To the reader: each result here is what a machine-learned model estimates the named functional would give, not a calculation or measurement. Some random noise has been added.

The binding energy (separated minus paired, all defects neutral) obtained with ML-predicted HSE06 for the W_Te substitutional defect and the C adatom in adjacent positions in the monolayer MoTe2 lattice is about 1.5 eV.
We report the ML-predicted HSE06 association energy (energy released on pairing, with all species neutral) for Fe at a site normally held by Al with a single Au interstitial as its nearest neighbour in AlAs (F-43m) as about 0.9 eV.
The predicted defect-defect binding energy for a single Y atom replacing Hf and Te substituting for O side by side in monoclinic HfO2 (remark: all defects neutral), using ML-predicted HSE06, is 1.08 eV.
System: a complex of the B interstitial and the Mo_i defect at nearest-neighbour separation in tetragonal SrTiO3; functional: ML-predicted HSE06; pairing energy (isolated neutral defects minus neutral pair, positive if bound): 0.20 eV.
For an extra Nb atom on the monolayer in the first coordination shell of a single O adatom in monolayer MoSe2, we find the ML-predicted HSE06 pair binding strength (energy by which the neutral pair lies below its separate neutral constituents) to be 3.7 eV.
If ML-predicted HSE06 is used for a single Al interstitial with an extra N atom between lattice sites as its nearest neighbour in crystalline InGaZnO4, with Ga and Zn ordered in rows, the resulting binding energy (separated minus paired, all defects neutral) is 3.2 eV.
Result for Al on the Ti sublattice as a nearest neighbour of an extra Sc atom between lattice sites in anatase TiO2 (remark: all defects neutral), ML-predicted HSE06 level, pair binding energy: about 4.1 eV.
The predicted defect-pair binding energy for Mo at a site normally held by Al next to C at an interstitial site in α-Al2O3 (remark: all defects neutral), using ML-predicted HSE06, is 3.0 eV.
